Estimates for ideal, clean interfaces

1. Ba3SnO(100)/HfRu(111): surrogate r2SCAN+rVV10 work of interfacial separation 2.47 J/m²
2. Cmcm HfSi2(010) on Pnma ZrGe(110): surrogate r2SCAN+rVV10 work of interfacial separation 2.59 J/m²
3. Al(111) in contact with SrSnO3(001): surrogate r2SCAN+rVV10 (remark: this method failed a lab check: a work of adhesion's change between two substrates) work of separation (WoS) 2.23 J/m²
4. Po(100)/Cu3Au(110): surrogate r2SCAN+rVV10 work of interfacial separation 1.52 J/m²
5. P63/mmc Nb2AlC(10-10) on I4/mcm BaTe2(100): surrogate r2SCAN+rVV10 (remark: this method failed a lab check: work of separation) work of interfacial separation 1.05 J/m²
6. Pm-3m PdCu3(110) on P4/nmm SnO(001): surrogate r2SCAN+rVV10 (remark: this method failed a lab check: work of separation) work of interfacial separation 1.64 J/m²
7. Re(0001) in contact with SrMoO4(001): surrogate r2SCAN+rVV10 (remark: this method failed a lab check: a work of adhesion's change between two substrates) work of separation (WoS) 0.9 J/m²
8. HfRu(110)/cubic CuI(110): surrogate r2SCAN+rVV10 (remark: this method failed a lab check: work of separation) work of interfacial separation 1.53 J/m²